These calculated values have been blurred a little, so none is exact

zincblende zinc sulphide [#216], Ag on the Zn site paired with H in an interstitial position by approximate HSE06 → transition level above valence band (0/-2) 2.52 eV
monoclinic ZrO2 [P21/c], interstitial O next to interstitial O by approximate HSE06 (remark: O_i–O_i(0) is lower with its parts further apart) → transition level above valence band (0/-2) 2.63 eV
HZO [#7], La on the Hf site paired with La on the Zr site, ordered alloy structure by approximate HSE06 (remark: the host may rearrange around La_Hf–La_Zr(+2); the host may rearrange around La_Hf–La_Zr(+1)) → transition level above valence band (+2/+1) 0.7 eV
o-hafnia [#29], vacant Hf site by approximate HSE06 (remark: v_Hf(-4) may not be converged; v_Hf can rearrange into a lower defect) → transition level above valence band (-2/-4) 1.89 eV
4H-silicon carbide [#186], P on the Si site paired with a vacant Si site by approximate HSE06 (remark: P_Si–v_Si can rearrange into a lower defect) → transition level above valence band (0/-1) 2.31 eV
wurtzite aluminum nitride, C on the N site paired with Hf on the Al site by approximate HSE06 → transition level above valence band (+1/0) 0.71 eV
calcium fluoride [#225], vacant F site paired with a vacant F site by approximate HSE06 (remark: at or just beyond a band edge in HSE06) → transition level above valence band (-1/-2) 9.25 eV
alpha-aluminum oxide, Cl on the O site paired with a vacant O site by approximate HSE06 → transition level above valence band (+3/+2) 3.39 eV
diamond (carbon), N substitutional paired with an O substitutional by approximate HSE06 → transition level above valence band (0/-1) 4.22 eV
zincblende zinc telluride, Al on the Zn site paired with Cl on the Te site by approximate HSE06 (remark: the host may rearrange around Al_Zn–Cl_Te(0); Al_Zn–Cl_Te can rearrange into a lower defect) → transition level above valence band (+2/0) 0.89 eV
bixbyite indium(III) oxide [#206], C on the O site paired with Zn on the In site by approximate HSE06 (remark: C_O–Zn_In(+5) may not be converged) → transition level above valence band (+5/+3) 1.97 eV
h-BN [P63/mmc], N on B's site next to a vacancy of B by approximate HSE06 → transition level above valence band (0/-1) 3 eV
zircon-type hafnium orthosilicate, La on the Hf site paired with a Si-on-Hf antisite defect by approximate HSE06 (remark: the host may rearrange around La_Hf–Si_Hf(+1)) → transition level above valence band (+1/0) 0.38 eV
silicon-I, P substitutional paired with a P substitutional by approximate HSE06 → transition level above valence band (+2/+1) 0.25 eV
β-Ga2O3 [C2/m], F on O's site next to N on O's site by approximate HSE06 → transition level above valence band (+2/+1) 1.4 eV
alpha-quartz SiO2 [P3221], interstitial O next to interstitial O by approximate HSE06 → transition level above valence band (0/-1) 4.01 eV
zincblende gallium(III) phosphide, S on the P site paired with H in an interstitial position by approximate HSE06 → transition level above valence band (+2/0) 0.64 eV
tetragonal rutile stannic oxide, N on the O site paired with Zn on the Sn site by approximate HSE06 → transition level above valence band (+3/+2) 2.21 eV